The numbers that follow are not calculations or measurements: all are machine-learned estimates of what the specified method would give. Some random noise has been added.

The short answer is that the estimated HSE06 complex binding energy (sum of the two neutral formation energies minus that of the neutral pair) for the S_F substitutional defect and an interstitial Pt atom side by side in fluorite CaF2 is 7.08 eV.
The estimated r2SCAN functional places the segregation energy (best interface site versus semiconductor bulk, negative values favour pile-up) for an interface between Ti3Ga and Si(111) containing B at a site normally held by Si (remark: an idealized interface) at -0.9 eV.
The predicted interface segregation energy (lowest-energy interface site minus semiconductor bulk site) for interstitial N at the junction of TiNi2Ga and Si(001) (remark: an idealized interface), using estimated r2SCAN, is -2.1 eV.
The entry for Co(0001) bonded to In2O3(01-12) (corundum structure) with 3.1e14 atoms/cm² of C in between (remark: this method failed a lab check: a work of adhesion's change between two substrates) records the estimated r2SCAN+rVV10 relaxed work of separation (impurity left on the energetically preferred surface) as 1.6 J/m2.
In the estimated HSE06 description of N on a host lattice site directly beside a single Al atom replacing Si in Si, the defect binding energy (pair and separate parts all uncharged, positive means bound) is about 1.81 eV.
The estimated r2SCAN number for the bulk-to-interface segregation energy of a single P atom replacing Ge placed at the V3Rh-on-Ge(111) interface (remark: an idealized interface) is -1.71 eV.
What does estimated HSE06 give for the pair dissociation energy (energy needed to split the neutral pair into isolated neutral defects) of the Sn_Si substitutional defect directly beside the Sn_Si substitutional defect in SiGe, ordered as zinc blende (the real alloy is random)? about 0.29 eV.
Estimated energy of segregation (dopant at the optimal interface site minus dopant in the semiconductor) for an interface between amorphous Nb0.9Ti0.1O2.45 and SiGe(001) containing the N-on-Si substitution (remark: an idealized interface; a learned potential made the glass) (estimated r2SCAN): -2.83 eV.
Next is the interface between Pt(001) and Hf-ended SrHfO3(010) (orthorhombic perovskite structure) containing H at 0.78 monolayer coverage (remark: not checked against measurements), where estimated r2SCAN puts the relaxed separation energy per unit area at 0.52 J/m2.
Method: estimated HSE06; property: binding energy (drop in energy from two distant neutral defects to one neutral pair); structure: one Cr atom in an interstitial position with the Cl_O substitutional defect as its nearest neighbour in ZrSiO4; value: about -0.60 eV.
The entry for ZnS with an interstitial C atom sitting right next to a single Zr interstitial records the estimated HSE06 neutral-state binding energy as 4.4 eV.
The relaxed work of adhesion that estimated r2SCAN assigns to an interface holding O at an areal density of 2.8 nm^-2 between Cu(111) and Mo2N(001) (anti-anatase structure) (remark: not checked against measurements) is about 1.67 J/m².
Here the binding energy (separated minus paired, all defects neutral) for vanadium on the Ge sublattice directly beside one C atom in place of a host Ge atom in SiGe (F-43m) is given by estimated HSE06 as 0.6 eV.
For reference, the estimated HSE06 pair binding energy for crystalline InGaZnO4, with Ga and Zn ordered in rows containing substitutional Te on the O site and an interstitial vanadium atom as nearest neighbours (remark: all defects neutral) is -0.4 eV.
For the TiCu2Al/Si(111) heterointerface hosting Te on a host lattice site (remark: an idealized interface), the interfacial segregation energy at the estimated r2SCAN level of theory is -1.6 eV.
The estimated HSE06 functional places the binding energy of the added interstitial for the complex formed when an extra Nb atom between lattice sites joins a cluster of two Se substituted next to a vacancy in silicon (remark: all defects neutral) at 2.10 eV.
The estimated r2SCAN+rVV10 number for the interfacial work of separation of an overlayer of W(110) on matlockite-type LaOBr(001) with P at a coverage of 0.75 ML at the buried interface (remark: this method failed a lab check: a work of adhesion's change between two substrates) is 0.6 J/m2.
